## Re4SnWC5N (Cmmm)
ML-r2SCAN results
formation energy: 0.00 eV/atom

## ordered Hg0.25Zn0.75Te (Pmc21), (210) face, from the bulk band edges
ML-r2SCAN+rVV10 results
ionization potential: 5.23 eV